Machine-learning estimates, not calculations

When the Fe interstitial in the +1 charge state in HfZrO4 [Pc] (ordered ferroelectric) is calculated with estimated r2SCAN, the energy barrier for diffusion (excluding formation) is 1.72 eV.

We ran ML-r2SCAN on La_Si with a neighbouring V_Si carrying total charge +3 in SiC (4H) and found that its rate-limiting migration barrier is 5.27 eV.

We ran estimated r2SCAN on Ti migration by the interstitial mechanism in GaSb [F-43m] (zinc-blende, charge +1) and found that its diffusion barrier is 1.19 eV.

We ran ML-HSE06 on Ta atom at an interstitial site in the +3 charge state in ZnTe (zinc-blende) and found that its rate-limiting migration barrier is 1.54 eV.

We ran ML-predicted HSE06 on Sn_i carrying total charge +2 in zinc-blende ZnSe and found that its migration barrier is 1 eV.

When the 0 state of Ge in interstitial configuration in ZnS (zinc-blende) is calculated with ML-predicted r2SCAN, the migration barrier is 0.78 eV.

We ran surrogate r2SCAN on the +5 state of Bi atom at an interstitial site in Al2O3 (θ-phase) and found that its kinetic barrier to long-range diffusion is 2.54 eV.

When the 0 state of substitutional Fe on the Mg sublattice diffusing with a Mg vacancy in rock-salt MgO is calculated with ML-predicted HSE06, the rate-limiting migration barrier is 2.62 eV.

We ran surrogate r2SCAN on Cr_Au + V_Au complex in Au [Fm-3m] (fcc) and found that its long-range migration barrier is 0.71 eV.

When Pd migration by the interstitial mechanism in HfSiO4 [I41/amd] (zircon-type, charge +1) is calculated with ML-predicted r2SCAN, the migration enthalpy is 0.47 eV.

When interstitial vanadium diffusion in GaP (q=+3) is calculated with estimated r2SCAN meta-GGA, the migration barrier is 1.47 eV.

We ran surrogate r2SCAN on diffusing Br interstitials in the -1 charge state in Ge (diamond-cubic) and found that its long-range migration barrier is 1.18 eV.

We ran ML-predicted r2SCAN on As migration by the vacancy mechanism in AlN [P63mc] (wurtzite, on Al's site, paired with a vacancy of Al, charge -3) and found that its migration barrier is 2.66 eV.